1. monoclinic Mg3Ce2ThP6 [C2/m]: ML-HSE estimated energy gap 1.3 eV
2. orthorhombic Cu2MgGa2Se5 [C2221]: ML-HSE estimated energy gap 1.6 eV